Estimated by a model fitted to DFT

Q: What does estimated HSE06 give for migration of the W<sub>Si</sub>–V<sub>Si</sub> pair in 4H-SiC (space group P6<sub>3</sub>mc, no. 186) (charge state 0)?
A: The migration barrier is 5.78 eV.

Task: estimate the estimated HSE06 result for interstitial Be next to interstitial Be in HfO2 (space group Pca21) (remark: shallow levels aren't counted).
Answer: transition level (2-/4-) above E<sub>v</sub> 5.72 eV

Task: estimate the surrogate r2SCAN result for migration of the sulfur interstitial in wurtzite ZnO (space group P6<sub>3</sub>mc, no. 186) (charge state -2).
Answer: migration barrier 0.95 eV